- MoVLiO6 (space group R3, #146), interstitial O (O_i): ML-r2SCAN, against HSE06's band edges deepest defect transition level, from the nearer of the VBM and CBM 1.6 eV
- PdCu13In (space group I4/mmm, #139): ML-r2SCAN reflectivity at 650 nm 75 %
- P21/c MoO2(100) on Pm-3m SrMg(110): ML-r2SCAN+rVV10 closest atomic contact across the interface 2.0 angstrom
- Pr3Mg2Pd2 (space group Cmmm): ML-r2SCAN (remark: 4f moments left out) magnetic moment 0.00 μB per atom